Learned estimates of DFT results for known or invented materials (not simulated directly).

AlP(100) (F-43m) with a MgGeAs2(100) (I-42d) overlayer by ML-r2SCAN+rVV10 with HSE06 band edges => valence band lineup (film measured from the substrate) 0.87 eV
P213 RuGe(110) on C2/m Ga2O3(100), fit 2 by ML-r2SCAN+rVV10 with HSE06 band edges => valence band lineup (film measured from the substrate) 3.40 eV